Within ML-r2SCAN+rVV10 with HSE06 band edges, a V$_6$Si$_5$(010) (Ibam)/ZnO(10$\bar{1}$0) (P6$_3$mc) Schottky contact (remark: this method failed a lab check) is found to have a φ$_{Bn}$ of -0.09 eV.
P63/mmc Hf(0001) on P63mc AlN(11-20) was studied in ML-r2SCAN+rVV10 with HSE06 band edges (remark: this method failed a lab check), where its φ$_{Bn}$ equals 2.29 eV.
a Hf(10$\bar{1}$0) (P6$_3$/mmc)/PbS(100) (Fm$\bar{3}$m) Schottky contact was studied in ML-r2SCAN+rVV10 with HSE06 band edges (remark: this method failed a lab check), where its φ$_{Bn}$ equals 0.07 eV.
Within ML-r2SCAN+rVV10 with HSE06 band edges, a PdTe(10$\bar{1}$0) (P6$_3$/mmc)/KDyS$_2$(10$\bar{1}$4) (R$\bar{3}$m) Schottky contact (remark: this method failed a lab check; 4f levels left out) is found to have a φ$_{Bn}$ of 1.94 eV.
Within ML-r2SCAN+rVV10 with HSE06 band edges, a LuMg(100) (Pm$\bar{3}$m)/BaCu$_2$Se$_2$(101) (Pnma) Schottky contact (remark: this method failed a lab check) is found to have a φ$_{Bn}$ of 0.47 eV.
Fm-3m Au(111) on P21/c La2SiO5(010) was studied in ML-r2SCAN+rVV10 with HSE06 band edges (remark: this method failed a lab check), where its φ$_{Bn}$ equals 3.57 eV.
a Zr$_2$InN(0001) (P6$_3$/mmc)/SrBiO$_3$(10$\bar{1}$) (P2$_1$/c) Schottky contact was studied in ML-r2SCAN+rVV10 with HSE06 band edges (remark: this method failed a lab check), where its φ$_{Bn}$ equals -0.12 eV.
Within ML-r2SCAN+rVV10 with HSE06 band edges, a Ru$_2$Si(001) (Pnma)/SrZn$_2$P$_2$(0001) (P$\bar{3}$m1) Schottky contact (remark: this method failed a lab check) is found to have a φ$_{Bn}$ of 0.65 eV.
a RhTe(10$\bar{1}$0) (P6$_3$/mmc)/BaZnF$_4$(010) (Cmc2$_1$) Schottky contact was studied in ML-r2SCAN+rVV10 with HSE06 band edges (remark: this method failed a lab check), where its φ$_{Bn}$ equals 3.17 eV.
P42/n Nb3Si(110) on R-3 CaPtF6(01-12) was studied in ML-r2SCAN+rVV10 with HSE06 band edges (remark: this method failed a lab check), where its φ$_{Bn}$ equals 1.22 eV.
a Co$_2$MnGe(100) (Fm$\bar{3}$m)/Bi$_2$O$_3$(10$\bar{1}$) (P2$_1$/c) Schottky contact was studied in ML-r2SCAN+rVV10 with HSE06 band edges (remark: this method failed a lab check), where its φ$_{Bn}$ equals 1.11 eV.
a CoAl(110) (Pm$\bar{3}$m)/AgScO$_2$(01$\bar{1}$2) (R$\bar{3}$m) Schottky contact, lattice match 2 was studied in ML-r2SCAN+rVV10 with HSE06 band edges (remark: this method failed a lab check), where its φ$_{Bn}$ equals 1.22 eV.
Within ML-r2SCAN+rVV10 with HSE06 band edges, a ZrTe$_5$(010) (Cmcm)/SrTe(100) (Fm$\bar{3}$m) Schottky contact, lattice match 2 (remark: this method failed a lab check) is found to have a φ$_{Bn}$ of 1.92 eV.
Within ML-r2SCAN+rVV10 with HSE06 band edges, a TiAl(101) (P4/mmm)/NaCl(110) (Fm$\bar{3}$m) Schottky contact (remark: this method failed a lab check) is found to have a φ$_{Bn}$ of 1.44 eV.
a Nb(110) (Im$\bar{3}$m)/KSmS$_2$(0001) (R$\bar{3}$m) Schottky contact was studied in ML-r2SCAN+rVV10 with HSE06 band edges (remark: this method failed a lab check; 4f levels left out), where its φ$_{Bn}$ equals 2.85 eV.
Within ML-r2SCAN+rVV10 with HSE06 band edges, a Fe$_3$C(010) (Pnma)/Y$_6$WO$_{12}$(10$\bar{1}$1) (R$\bar{3}$) Schottky contact (remark: this method failed a lab check) is found to have a φ$_{Bn}$ of 0.63 eV.
a Co$_2$Si(001) (Pnma)/GeO$_2$(10$\bar{1}$0) (P3$_1$21) Schottky contact was studied in ML-r2SCAN+rVV10 with HSE06 band edges (remark: this method failed a lab check), where its φ$_{Bn}$ equals 1.43 eV.
Within ML-r2SCAN+rVV10 with HSE06 band edges, a Rh(110) (Fm$\bar{3}$m)/PbSb$_2$O$_6$(10$\bar{1}$1) (P$\bar{3}$1m) Schottky contact (remark: this method failed a lab check) is found to have a φ$_{Bn}$ of 1.16 eV.
a HoAs(100) (Fm$\bar{3}$m)/Bi$_2$Te$_2$S(0001) (R$\bar{3}$m) Schottky contact was studied in ML-r2SCAN+rVV10 with HSE06 band edges (remark: this method failed a lab check; 4f levels left out), where its φ$_{Bn}$ equals -0.74 eV.
an In(110) (I4/mmm)/MgWO$_4$(010) (P2/c) Schottky contact was studied in ML-r2SCAN+rVV10 with HSE06 band edges (remark: this method failed a lab check), where its φ$_{Bn}$ equals 0.67 eV.
a Pd$_3$S(001) (Cmcm)/MgO$_2$H$_2$(0001) (P$\bar{3}$m1) Schottky contact was studied in ML-r2SCAN+rVV10 with HSE06 band edges (remark: this method failed a lab check), where its φ$_{Bn}$ equals 3.70 eV.
Within ML-r2SCAN+rVV10 with HSE06 band edges, a Zr$_9$S$_2$(110) (I4$_1$/amd)/SrZrO$_3$(100) (Pm$\bar{3}$m) Schottky contact (remark: this method failed a lab check) is found to have a φ$_{Bn}$ of 0.88 eV.
Within ML-r2SCAN+rVV10 with HSE06 band edges, a Pd$_3$B(001) (Pnma)/YSF(0001) (P6$_3$/mmc) Schottky contact (remark: this method failed a lab check) is found to have a φ$_{Bn}$ of 1.34 eV.
a Nb$_2$C(100) (Pnma)/BaS(100) (Fm$\bar{3}$m) Schottky contact was studied in ML-r2SCAN+rVV10 with HSE06 band edges (remark: this method failed a lab check), where its φ$_{Bn}$ equals 0.20 eV.
Within ML-r2SCAN+rVV10 with HSE06 band edges, an ErMg(100) (Pm$\bar{3}$m)/Sc$_2$Te$_3$(001) (Fddd) Schottky contact (remark: this method failed a lab check; 4f levels left out) is found to have a φ$_{Bn}$ of 0.05 eV.
Within ML-r2SCAN+rVV10 with HSE06 band edges, a Ti$_3$AlC$_2$(0001) (P6$_3$/mmc)/MgB$_9$N(0001) (R$\bar{3}$m) Schottky contact (remark: this method failed a lab check) is found to have a φ$_{Bn}$ of 0.87 eV.
a ZrRu(100) (Pm$\bar{3}$m)/La$_2$O$_3$(0001) (P$\bar{3}$m1) Schottky contact was studied in ML-r2SCAN+rVV10 with HSE06 band edges (remark: this method failed a lab check), where its φ$_{Bn}$ equals 1.49 eV.
a Ti$_3$AlC(100) (Pm$\bar{3}$m)/PdSe$_2$(001) (Pbca) Schottky contact was studied in ML-r2SCAN+rVV10 with HSE06 band edges (remark: this method failed a lab check), where its φ$_{Bn}$ equals 0.37 eV.
Within ML-r2SCAN+rVV10 with HSE06 band edges, a TbZn(110) (Pm$\bar{3}$m)/Sb$_2$TeSe$_2$(0001) (R3m) Schottky contact (remark: this method failed a lab check; 4f levels left out) is found to have a φ$_{Bn}$ of -0.15 eV.
an YSi$_2$(103) (I4$_1$/amd)/CaCN$_2$(11$\bar{2}$0) (R$\bar{3}$m) Schottky contact was studied in ML-r2SCAN+rVV10 with HSE06 band edges (remark: this method failed a lab check), where its φ$_{Bn}$ equals 2.31 eV.
Within ML-r2SCAN+rVV10 with HSE06 band edges, I4/mcm TiSb2(110) on I-42m Cu2ZnGeSe4(001) (remark: this method failed a lab check) is found to have a φ$_{Bn}$ of 0.26 eV.
Within ML-r2SCAN+rVV10 with HSE06 band edges, a TbHg(110) (Pm$\bar{3}$m)/AlN(10$\bar{1}$0) (P6$_3$mc) Schottky contact, lattice match 2 (remark: this method failed a lab check; 4f levels left out) is found to have a φ$_{Bn}$ of 2.54 eV.